# Estimates from a network trained on simulations (not calculations)

crystal; functional; specific mass [g/cm³]
a-(Si0.66Ti0.34)O2; an ML model of a learned potential; 2.61
amorphous Sr/Al-doped SiO2 (18 cation % Sr and 5 cation % Al); an ML model of a learned potential; 2.67
amorphous germanium-silicon-selenium (26 at.% Ge, 8 at.% Si and 66 at.% Se); an ML model of a learned potential; 3.75
amorphous indium-germanium-arsenic-sulfur (7 at.% In, 7 at.% Ge, 26 at.% As and 60 at.% S); an ML model of a learned potential; 3.12
amorphous silicon-arsenic-tellurium-selenium (7 at.% Si, 14 at.% As, 43 at.% Te and 36 at.% Se); an ML model of a learned potential; 4.73
amorphous Sb20Ge21Se26Te33; an ML model of a learned potential; 5.29
amorphous germanium-silicon-antimony-tellurium-sulfur (25 at.% Ge, 20 at.% Si, 5 at.% Sb, 17 at.% Te and 33 at.% S); an ML model of a learned potential; 3.36
a-Si28.7Mg11.2O43.3N16.8; an ML model of a learned potential; 2.65